{"compound": "Te in Cu at 700 K", "method": "ML-r2SCAN", "ΔG_seg (bulk → GB) [eV]": -0.93}
{"compound": "Cu host with Ge solute at T = 500 K", "method": "ML-r2SCAN", "ΔG_seg (bulk → GB) [eV]": -0.39}
{"compound": "Zr in Au at 550 K", "method": "ML-r2SCAN", "ΔG_seg (bulk → GB) [eV]": -0.21}
{"compound": "Mo host with I solute at T = 550 K", "method": "ML-r2SCAN", "ΔG_seg (bulk → GB) [eV]": -1.75}